Neural-network predictions for known or invented materials

the interface between Al3Sc(111) and Mg2SiO4(100) (olivine type) was studied in ML-r2SCAN+rVV10 with HSE06 band edges, where its Schottky barrier Φ_n equals 2.78 eV.

the interface between Ni(001) and LaScO3(100) (orthorhombic perovskite type) was studied in ML-r2SCAN+rVV10 with HSE06 band edges, where its Schottky barrier Φ_n equals 2.27 eV.

Within ML-r2SCAN+rVV10 with HSE06 band edges, the interface between Au(001) and MgCO3(10−14) (calcite type) is found to have a Schottky barrier Φ_n of 3.32 eV.

Within ML-r2SCAN+rVV10 with HSE06 band edges, the interface between Ta(110) and Ti-terminated PbTiO3(100) (tetragonal perovskite type) is found to have a Schottky barrier Φ_n of 0.29 eV.

Ni(111) on NaF(001) (rock salt structure) was studied in ML-r2SCAN+rVV10 with HSE06 band edges, where its Schottky barrier Φ_n equals 4.02 eV.

the interface between Ni(001) and La2O3(0001) (A-type sesquioxide type) was studied in ML-r2SCAN+rVV10 with HSE06 band edges, where its Schottky barrier Φ_n equals 1.94 eV.

Within ML-r2SCAN+rVV10 with HSE06 band edges, the interface between Pb(001) and SiO2(110) (rutile structure) is found to have a Schottky barrier Φ_n of 2.83 eV.

Within ML-r2SCAN+rVV10 with HSE06 band edges, the interface between Pb(111) and KCl(110) (rock salt type) is found to have a Schottky barrier Φ_n of 2.77 eV.

Within ML-r2SCAN+rVV10 with HSE06 band edges, Re(0001) on Ga2O3(0001) (corundum structure) is found to have a Schottky barrier Φ_n of 1.62 eV.

Within ML-r2SCAN+rVV10 with HSE06 band edges, the interface between Pb(111) and BeAl2O4(100) (olivine type) is found to have a Schottky barrier Φ_n of 4.86 eV.

the interface between TiN(001) and BaO-terminated BaSnO3(001) (cubic perovskite type) was studied in ML-r2SCAN+rVV10 with HSE06 band edges, where its Schottky barrier Φ_n equals -0.74 eV.

Within ML-r2SCAN+rVV10 with HSE06 band edges, TiAl(101) on Ta2O5(100) (B-type pentoxide structure) is found to have a Schottky barrier Φ_n of 0.71 eV.

the interface between Sb(0001) and Sc2Si2O7(111) (thortveitite type) was studied in ML-r2SCAN+rVV10 with HSE06 band edges, where its Schottky barrier Φ_n equals 2.65 eV.

the interface between AgMg(110) and SnO2(110) (rutile type) was studied in ML-r2SCAN+rVV10 with HSE06 band edges, where its Schottky barrier Φ_n equals -0.43 eV.

Within ML-r2SCAN+rVV10 with HSE06 band edges, Tl(0001) on ZrO2-ended BaZrO3(001) (cubic perovskite structure) is found to have a Schottky barrier Φ_n of 1.48 eV.

the interface between AgMg(110) and CeO2(111) (fluorite type) was studied in ML-r2SCAN+rVV10 with HSE06 band edges, where its Schottky barrier Φ_n equals 0.80 eV.